A fitted model's guesses for real and hypothetical materials:

compound, symmetry, functional, B/G
PtTeS4, P21/c, ML-r2SCAN, 1.77
PtSeZn2, Fm-3m, ML-r2SCAN, 4.76
BaLaBiSe3, Pnma, ML-r²SCAN+rVV10, 1.97
Ta2W2Au, C2/m, ML-r2SCAN, 2.80
La3Mg3Pt2Zn, P-62m, ML-r2SCAN, 2.59
La3PbC, P1, ML-r2SCAN, 1.90
Bi4TeAs, Cmc21, ML-r²SCAN+rVV10, 3.00
Sc12Ni21Hg2Pt, P4mm, ML-r2SCAN, 2.68